Machine-learning estimates, not calculations

Task: estimate the surrogate r2SCAN+rVV10 result for CoGe(100) deposited on HfN(100).
Answer: work of separation 2.41 J m-2

Task: estimate the surrogate r2SCAN+rVV10 result for ZrRu(100) deposited on Mg2Si(111) (remark: this method failed a lab check: work of separation).
Answer: work of separation 3.42 J m-2

Q: What does surrogate r2SCAN+rVV10 give for P-6m2 MoC(10-10) on Pnma CoB(210)?
A: The work of separation is 4.6 J m-2.

Q: What does surrogate r2SCAN+rVV10 give for Cu(100) deposited on LaH2(111)?
A: The work of separation is 1.93 J m-2.

Q: What does surrogate r2SCAN+rVV10 give for PdTe(10-11) deposited on MoP(10-11)?
A: The work of separation is 2.24 J m-2.

Q: What does surrogate r2SCAN+rVV10 give for P63/mmc Ti2AlN(0001) on P63/mcm Ti5Si3(10-10)?
A: The work of separation is 4.71 J m-2.

Q: What does surrogate r2SCAN+rVV10 give for Cmcm TaB(111) on I4/mcm Ta2B(101)?
A: The work of separation is 7.93 J m-2.

Q: What does surrogate r2SCAN+rVV10 give for HoHg(111) deposited on VNi3(112)?
A: The work of separation is 3.23 J m-2.

Q: What does surrogate r2SCAN+rVV10 give for Cmce Ga(111) on Pm-3m K3AuO(110) (remark: this method failed a lab check: work of separation)?
A: The work of separation is 1.04 J m-2.

Task: estimate the surrogate r2SCAN+rVV10 result for Sr2Nb2O7(010) deposited on MgAl2O4(110).
Answer: work of separation 1.23 J m-2

Task: estimate the surrogate r2SCAN+rVV10 result for tetragonal HfO2(101) deposited on CaAgAs(10-10).
Answer: work of separation 1.27 J m-2

Task: estimate the surrogate r2SCAN+rVV10 result for LuIr2(100) deposited on Cu3NbS4(100) (remark: this method failed a lab check: work of separation).
Answer: work of separation 2.14 J m-2

Task: estimate the surrogate r2SCAN+rVV10 result for ZrSi2(010) deposited on NbSe2(0001).
Answer: work of separation 2.21 J m-2

Task: estimate the surrogate r2SCAN+rVV10 result for ferroelectric orthorhombic ZrO2(110) deposited on MgBe2N2(0001).
Answer: work of separation 1.66 J m-2

Task: estimate the surrogate r2SCAN+rVV10 result for TaC(100) deposited on LuNbO4(110) (remark: this method failed a lab check: work of separation).
Answer: work of separation 1.13 J m-2

Q: What does surrogate r2SCAN+rVV10 give for Cs2S(100) deposited on BaTiF6(10-10)?
A: The work of separation is 0.38 J m-2.

Task: estimate the surrogate r2SCAN+rVV10 result for NaBr(100) deposited on InGaO3(11-20).
Answer: work of separation 0.92 J m-2

Task: estimate the surrogate r2SCAN+rVV10 result for SrBr2(001) deposited on CaWO4(001).
Answer: work of separation 0.54 J m-2

Task: estimate the surrogate r2SCAN+rVV10 result for the PdSi(011)/Pd(001) interface (remark: this method has passed no lab check, and failed one on pairs that react).
Answer: work of separation 3.9 J m-2

Q: What does surrogate r2SCAN+rVV10 give for the B2O3(01−11)/Ta(110) interface (remark: this method failed a lab check: a work of adhesion's change between two substrates)?
A: The work of separation is 1.01 J m-2.

Task: estimate the surrogate r2SCAN+rVV10 result for NiB(110) deposited on TaRu(101).
Answer: work of separation 4.53 J m-2

Task: estimate the surrogate r2SCAN+rVV10 result for Ta(111) deposited on Sr2Ge(010) (remark: this method failed a lab check: work of separation).
Answer: work of separation 2.41 J m-2

Q: What does surrogate r2SCAN+rVV10 give for W5Si3(100) deposited on CaSe(100) (remark: this method failed a lab check: work of separation)?
A: The work of separation is 1.23 J m-2.

Q: What does surrogate r2SCAN+rVV10 give for P6/mmm YCu5(0001) on Fd-3m Ti2C(100)?
A: The work of separation is 2.89 J m-2.